Estimated by a model fitted to DFT

* GaAs (space group F-43m), Hf migration by the interstitial mechanism, zinc-blende, charge +4: ML-estimated r2SCAN migration barrier 2.15 eV
* HfO2, Cu interstitial with charge 0, polar orthorhombic: ML-estimated HSE06 hopping barrier for long-range diffusion 1.2 eV
* zinc-blende ZnSe, interstitially diffusing As [+1]: surrogate r2SCAN migration energy 0.64 eV
* germanium, Sn atom occupying a Ge site next to an extra, interstitial F atom: ML-estimated HSE06 binding energy (positive if they attract) (Sn_Ge(0) + F_i(+1) → Sn_Ge–F_i(+1)) -0.02 eV
* YF3, -1 state of vacancy-assisted N on F sites (with V_F), orthorhombic: ML-estimated HSE06 energy barrier for diffusion (excluding formation) 0.87 eV
* α-Al2O3, complex of a Ge atom occupying an Al site and interstitial Cu: ML-estimated HSE06 binding energy (positive if they attract) (Ge_Al(-1) + Cu_i(+1) → Ge_Al–Cu_i(0)) 1.21 eV
* silicon, Bi replacing a Si atom next to a Cu atom at an interstitial site: estimated HSE06 (remark: shallow levels aren't counted) transition level above valence band (+1/0) 0.81 eV
* α-quartz SiO2 (space group P3221), Zr on Si's site next to interstitial vanadium (V, which isn't a vacancy): surrogate HSE06 binding energy (positive if they attract) (Zr_Si(0) + vanadium_i(+1) → Zr_Si–vanadium_i(+1)) 0.4 eV
* hafnon (HfSiO4), Be on Hf's site next to Y on Si's site: ML-predicted HSE06 (remark: shallow levels aren't counted) +2/+1 level relative to the VBM 0.11 eV
* ceria (CeO2) (space group Fm-3m), complex of a Be atom occupying a Ce site and interstitial Cl: surrogate HSE06 binding energy in the neutral charge state 3.14 eV
* YOF, -2 state of substitutional Zr on the Y sublattice diffusing with a Y vacancy, rhombohedral: estimated HSE06 migration barrier 3.09 eV
* ZrSiO4 (space group I41/amd), vacancy of Zr next to a vacancy of Zr: ML-HSE06 binding energy (positive if they attract) (v_Zr(-4) + v_Zr(-4) → v_Zr–v_Zr(-8)) -2.66 eV
* AlN (space group P63mc), Ag_i^+2, wurtzite: ML-predicted r2SCAN rate-limiting migration barrier 1.13 eV
* zinc-blende GaP, tungsten replacing a gallium atom next to an iron atom at an interstitial site: ML-predicted HSE06 binding energy of the neutral pair 0.49 eV
* SiC, W_Si-V_Si pair in the 0 charge state, 4H: estimated r2SCAN kinetic barrier to long-range diffusion 5.24 eV
* α-BeO, one Cl atom in place of a host O atom paired with a single Ga atom replacing Be at nearest-neighbour distance: estimated HSE06 (remark: shallow levels aren't counted) -2/-4 level relative to the VBM 9.57 eV
* wurtzite ZnO, Ni_i defect in the first coordination shell of substitutional Sn on the Zn site: surrogate HSE06 (remark: shallow levels aren't counted) (+4/+3) level measured from the valence band maximum 0.12 eV
* wurtzite GaN, Hf substituting for Ga and the F_i defect on neighbouring sites: ML-HSE06 (remark: shallow levels aren't counted) position of the +1/0 level above the VBM 0.23 eV
* rutile GeO2 (space group P42/mnm), 1NN complex of one Ba atom in place of a host Ge atom with an empty O lattice site: ML-estimated HSE06 (remark: shallow levels aren't counted) ε(0/-2) − E_V 3.57 eV
* orthorhombic Si2N2O, Na_Si-N_i complex: surrogate HSE06 (remark: shallow levels aren't counted) -3/-4 ionization level above the VBM 5.16 eV
* Ga2O3 (space group C2/m), +2 state of interstitially diffusing W, β-phase: ML-r2SCAN migration barrier 1.28 eV
* hexagonal La2O3, C interstitial and a single P atom replacing La side by side: ML-predicted HSE06 binding energy (positive if they attract) (P_La(+2) + C_i(+4) → P_La–C_i(+6)) 0.42 eV
* 2H-WSe2, Nb on W's site next to Sr on W's site: ML-predicted HSE06 energy gain upon Nb_W(-1) + Sr_W(+1) → Nb_W–Sr_W(0) 0.62 eV
* Si3N4 (space group P63/m), Se on interstitial sites in the -2 charge state, β-phase: ML-predicted r2SCAN activation energy for migration 0.2 eV